Surrogate-model predictions

Formula & Functional & Remark & Work of separation [J m⁻²] \\
\hline
Pm$\bar{3}$m Pd$_{3}$Sn (111)/Pm$\bar{3}$m Ti$_{3}$InN (100) interface & ML-r2SCAN+rVV10 & - & 3.06 \\
P4/mbm YB$_{4}$ (001)/C2/c LaNbO$_{4}$ (110) interface & ML-r2SCAN+rVV10 & this method failed a lab check: work of separation & 2.26 \\
I4$_{1}$/amd Mo$_{2}$N (001)/P6$_{3}$/mmc Lu (0001) interface & ML-r2SCAN+rVV10 & - & 3.55 \\
R3m GeTe(11-20) on I-42d CuBSe2(110) & ML-r2SCAN+rVV10 & - & 0.35 \\
Fe (110)/HfSi$_{2}$ (111) (C49 structure) & ML-r2SCAN+rVV10 & this method has passed no lab check, and failed one on pairs that react & 4.01 \\
Pm$\bar{3}$m TbMg (111)/Pm$\bar{3}$n V$_{3}$Ge (110) interface & ML-r2SCAN+rVV10 & - & 3.09 \\
P6$_{3}$/mmc Ti (10$\bar{1}$0)/P6$_{3}$/mmc Al$_{5}$C$_{3}$N (0001) interface & ML-r2SCAN+rVV10 & this method failed a lab check: work of separation & 2.75 \\
Pm-3m LaAlO3(110) on R3m GeTe(11-20) & ML-r2SCAN+rVV10 & - & 0.47 \\
Immm V$_{3}$B$_{4}$ (001)/I$\bar{4}$2d ZnGeP$_{2}$ (100) interface & ML-r2SCAN+rVV10 & this method failed a lab check: work of separation & 2.91 \\
Fd-3m Si(110) on F-43m NbRuSb(110) & ML-r2SCAN+rVV10 & - & 2.71 \\
Cmce Ga(100) on Fm-3m Cs2TeBr6(111) & ML-r2SCAN+rVV10 & this method failed a lab check: work of separation & 0.3 \\
P4/mbm Ta3B2(110) on P4/mbm Mo3B2(110) & ML-r2SCAN+rVV10 & - & 7.66 \\
Fm$\bar{3}$m LaN (100)/Fdd2 Sr$_{3}$P$_{4}$ (010) interface & ML-r2SCAN+rVV10 & - & 0.67 \\
Fm$\bar{3}$m ScSb (100)/R$\bar{3}$m TlSbTe$_{2}$ (11$\bar{2}$0) interface & ML-r2SCAN+rVV10 & this method failed a lab check: work of separation & 0.49 \\
Pm-3m TbMg(100) on I-42d CuInTe2(001) & ML-r2SCAN+rVV10 & this method failed a lab check: work of separation & 2.42 \\
Ccce AuSn$_{4}$ (010)/P2$_{1}$/m Ta$_{2}$Se$_{3}$ (10$\bar{1}$) interface & ML-r2SCAN+rVV10 & - & 0.45 \\